Surrogate-model predictions

β-Ga2O3, cobalt interstitial migration, doubly positive by surrogate DFT (r2SCAN) => migration barrier 0.37 eV